A fitted model's guesses for materials that may not exist:

| formula | space group | case | method | remark | result |
|---|---|---|---|---|---|
| melt-quenched amorphous Sr22Te17S61 (at.%) | - | - | ML-r²SCAN+rVV10 | a learned potential made the glass | mean coordination number 3.6 |
| orthorhombic Ba2 F7 Mn1 | No. 71 | - | ML-r²SCAN+U+rVV10 shifted to the HSE06 gap | - | α_dir(589 nm) 0.0 per μm |
| LiGa6Ag2Pt3 | Cm | - | ML-r²SCAN | - | interband ε2 at 1.25 eV 34.2 |
| tetragonal Ca4 La1 V1 | No. 123 | - | ML-r²SCAN | - | P-wave velocity VP 3.92 km/s |
| CaAgTi(AsO4)3 | R3c | - | ML-r²SCAN | - | hydrostatic pressure coefficient of the energy gap 22 meV/GPa |
| orthorhombic Er1 Ge1 Pd2 | No. 62 | - | ML-r²SCAN | - | minimum Drude plasma frequency over polarization directions 2.01 eV |
| a-Fe75Al12Si13 (at.%) | - | - | ML-r²SCAN | a learned potential made the glass | mean coordination number 12.5 |
| HfMo2–β-Ga2O3 (001) interface | - | - | ML-r²SCAN with HSE06 band edges | this method failed a lab check | hole injection barrier 4.18 eV |
| monoclinic silver hexafluorotantalate | No. 4 | - | ML-r²SCAN+rVV10 | - | stiffness matrix element C13 14 GPa |
| orthorhombic Co3 F8 Mg1 | No. 21 | - | ML-r²SCAN+U | - | maximum phonon frequency 548 cm⁻¹ |
| monoclinic La4 Mg2 O12 Sn1 Th1 | No. 14 | - | ML-r²SCAN+rVV10 | - | energy offset of the second conduction band from the first 0.04 eV |
| hexagonal Al3 Au1 Ca2 Ir1 Zn16 | No. 176 | - | ML-r²SCAN | - | electronic density of states N(EF) with SO coupling 0.313 per eV per atom |
| tetragonal Mn9 Ni2 Sr1 | No. 123 | - | ML-r²SCAN | - | stiffness matrix element C33 108 GPa |
| triclinic La2 O21 S6 | No. 2 | zinc in an interstitial position (Zn_{i}), in the growth environment that most promotes this defect | ML-r²SCAN+rVV10 with HSE06 band edges | further charges may be stable | defect formation energy at the valence band maximum (q = 0) 2.95 eV |
| monoclinic Cs3 Li1 Np2 S6 | No. 12 | - | ML-r²SCAN+rVV10 shifted to the HSE06 gap | - | RI (long-wavelength limit) 2.17 |
| La2Pd2Te | Cmcm | - | ML-r²SCAN+rVV10 | - | position of the reflectivity dip 503 nm |
| tetragonal In2 Ni2 Rh1 Sn1 Y3 | No. 136 | - | ML-r²SCAN | - | cohesive energy of the solid 4.59 eV/atom |
| Na2Te2 | P-62m | - | ML-r²SCAN with spin–orbit coupling | - | conduction-band spin splitting 0.0 meV |
| monoclinic Li10 Na3 O14 V3 | No. 12 | - | ML-r²SCAN with spin–orbit coupling | - | Eg (r2SCAN+SOC) 3.38 eV |
| tetragonal Ag1 Sc3 Y4 | No. 123 | - | ML-r²SCAN | - | interband ε2 at 0.5 eV 55 |
| rhombohedral Ca1 Se1 Sr1 Te1 | No. 160 | - | ML-r²SCAN+rVV10 shifted to the HSE06 gap | - | RI (long-wavelength limit) 2.31 |
| FeCoNiPt | Pmmm | - | ML-r²SCAN | - | maximum plasma frequency 6.41 eV |
| rhombohedral Ca1 Ga2 O6 Ru1 | No. 146 | - | ML-r²SCAN+U | - | highest zone-center longitudinal optical phonon frequency 693 cm⁻¹ |
| triclinic Ag1 Ca1 O5 V1 | No. 2 | - | ML-r²SCAN+U | - | stiffness matrix element C13 42 GPa |
| monoclinic Cl1 Mo1 O2 | No. 8 | - | ML-r²SCAN+U | - | max. atomic-sphere spin moment ms 0.48 μB |
| orthorhombic Ag2 Sb1 | No. 68 | - | ML-r²SCAN+rVV10 | - | Debye temperature θD 172 K |
| cubic Ca1 Fe4 P12 | No. 204 | - | ML-r²SCAN | - | bare intraband plasma frequency ħω_p 1.52 eV |
| tetragonal Pr1 S1 Si2 Ta2 | No. 123 | - | ML-r²SCAN | - | λ × ρ0 20.3 ×10⁻¹⁶ Ω m² |
| Ag2HgGeTe2S2 | C2 | N on S's site | ML-r²SCAN+rVV10 with HSE06 band edges | further charges may be stable | transition level ε(0/-1) measured down from the CBM 0.73 eV |
| cubic cobalt dioxide | No. 205 | - | ML-r²SCAN+U | - | maximum local moment m_max 0.87 μB |
| Au (111) on top of RuB2 (210) | - | - | ML-r²SCAN+rVV10 | this method failed a lab check | contact angle 3 degrees |
| Zr10Si7Ni3Sb4P | C2/m | - | ML-r²SCAN | - | λ × ρ0 30.7 ×10⁻¹⁶ Ω m² |